# Machine-learning estimates for real and hypothetical materials (not simulated directly)

1. KNaLaTaO5 in P4/nmm: ML-HSE06 hybrid DFT static dielectric constant 13.3
2. BNa3P2 in P2_1/c, C at the P position: ML-HSE06 hybrid DFT (remark: further charges may be stable) transition level above valence band (+1/0) 0.13 eV
3. Ru2B3(10-10) [P6_3/mmc]/Ga2AsP(100) [P-4m2] [zincblende (110)]: ML-r2SCAN+rVV10 with HSE06 band edges (remark: this method failed a lab check) electron barrier 0.91 eV
4. CdS/InAs0.1875P0.8125 on InP(001): ML-HSE06 + SOC (remark: this method failed a lab check) hole barrier from the first layer into the second -1.02 eV
5. Sc3MnPd2 in P4/mmm, (103) surface: ML-r2SCAN meta-GGA surface energy 1.35 J/m2
6. ClCs2H2O6P2Sm in P-3m1: ML-r2SCAN meta-GGA (remark: 4f levels left out) estimated band gap 5.80 eV
7. ordered In0.125Al0.875N in Cm, N-on-In antisite: ML-r2SCAN with HSE06 band edges (remark: further charges may be stable) transition level above valence band (+1/0) 2.28 eV
8. In3Mn2Sb in P-3m1, (0001) surface plane: ML-r2SCAN meta-GGA surface energy 0.50 J/m2